Estimated by a model fitted to DFT

1. Im-3m K(111) on R-3m RbLaSe2(0001): ML-r2SCAN+rVV10 (remark: this method failed a lab check: work of separation) work of separation 0.49 J/m²
2. Fd-3m SrPd2(100) on I4/mmm Sr4As2O(001): ML-r2SCAN+rVV10 (remark: this method failed a lab check: work of separation) work of separation 1.36 J/m²
3. C2/c ZrMo2O8(001) on F-43m YNiSb(110): ML-r2SCAN+rVV10 work of separation 1.61 J/m²
4. trigonal TiSe2 (0001) covered by cubic HoMg (100): ML-r2SCAN+rVV10 work of separation 2.38 J/m²
5. R-3m RbHoS2(10-14) on P21/m In6S7(001): ML-r2SCAN+rVV10 work of separation 0.65 J/m²
6. hexagonal Ti2AlN (0001) covered by orthorhombic BaAg2 (011): ML-r2SCAN+rVV10 work of separation 2.17 J/m²
7. trigonal Ti2O (0001) covered by monoclinic Co2Al9 (001): ML-r2SCAN+rVV10 work of separation 4.18 J/m²
8. hexagonal Cr2AlC (0001) covered by cubic ThRh3 (111): ML-r2SCAN+rVV10 work of separation 4.86 J/m²
9. rhombohedral BaSnF6 (01-12) covered by cubic HfIr3 (100): ML-r2SCAN+rVV10 (remark: this method failed a lab check: work of separation) work of separation 1.84 J/m²
10. cubic Na2Te (111) covered by cubic PaN (111): ML-r2SCAN+rVV10 (remark: this method failed a lab check: work of separation) work of separation 0.65 J/m²
11. hexagonal Ta5N6 (0001) covered by cubic Mo (100): ML-r2SCAN+rVV10 work of separation 2.79 J/m²
12. cubic Pd13Te3 (100) covered by tetragonal WB (001): ML-r2SCAN+rVV10 work of separation 3.81 J/m²
13. rhombohedral Sr2NBr (10-14) covered by orthorhombic WTe2 (001): ML-r2SCAN+rVV10 (remark: this method failed a lab check: work of separation) work of separation 0.49 J/m²
14. hexagonal Li3N (10-10) covered by orthorhombic GeSe (001): ML-r2SCAN+rVV10 work of separation 1 J/m²
15. hexagonal Ti3Al (0001) covered by tetragonal Nb3Si (110): ML-r2SCAN+rVV10 work of separation 4.35 J/m²
16. tetragonal Hf3Si2 (110) covered by orthorhombic HfSi (001): ML-r2SCAN+rVV10 work of separation 3.47 J/m²